Rough figures, taken from calculations and perturbed at random

- α-Al2O3, Cu interstitial with C substituting for O as its nearest neighbour: approximate HSE06 (remark: a level of C_O–Cu_i may be missing) charge-neutral pair binding energy 5.54 eV
- bixbyite In2O3, nearest-neighbor pair of a missing O atom and N at an O site: approximate HSE06 (remark: the host may rearrange around N_O–v_O(+4)) reaction energy gain for N_O(+2) + v_O(+2) → N_O–v_O(+4) -0.86 eV